Estimated by a model fitted to DFT

## Pnma LaInO3(110) on P63/mmc MgMoN2(0001)
ML-predicted r2SCAN+rVV10 results
work per unit area to separate the interface into two free surfaces: 2.67 J/m^2